Estimates for ideal, clean interfaces

cubic K₂O(111) deposited on hexagonal Na₃Sb(0001) / estimated r2SCAN+rVV10 / ideal work of separation: 0.54 J m⁻²
C2 Ni5Ge3(100) on Pm-3m TbMg(110) / estimated r2SCAN+rVV10 / ideal work of separation: 3.06 J m⁻²
cubic RbBr(110) deposited on cubic K₂SnCl₆(110) / estimated r2SCAN+rVV10 / ideal work of separation: 0.3 J m⁻²
hexagonal CaIn₂P₂(0001) deposited on tetragonal MgH₂(101) / estimated r2SCAN+rVV10 / ideal work of separation: 0.94 J m⁻²
Pm-3m NiAl(110) on Pm-3m YB6(111) / estimated r2SCAN+rVV10 / ideal work of separation: 2.09 J m⁻²
P21212 Pd7Se4(100) on Fm-3m Rh(100) / estimated r2SCAN+rVV10 / ideal work of separation: 3.12 J m⁻²
I4/m Ti5Se4(110) on P42/mnm RuO2(101) / estimated r2SCAN+rVV10 / ideal work of separation: 2.68 J m⁻²
α-Ta(110) deposited on orthorhombic PtGe(101) / estimated r2SCAN+rVV10 / ideal work of separation: 4.3 J m⁻²
Ta(110)–Sc₂Si₂O₇(110) (thortveitite type) interface / estimated r2SCAN+rVV10 (remark: this method failed a lab check: a work of adhesion's change between two substrates) / ideal work of separation: 1.58 J m⁻²
Pnma BeAl2O4(100) on P21/c Pb2O3(10-1) / estimated r2SCAN+rVV10 / ideal work of separation: 1.81 J m⁻²